Machine-learning estimates, not calculations

| formula | symmetry | system | theory | migration barrier [eV] |
|---|---|---|---|---|
| SiC | P63mc | Mn migration by the interstitial mechanism, 4H, charge 0 | ML-predicted r2SCAN | 2.38 |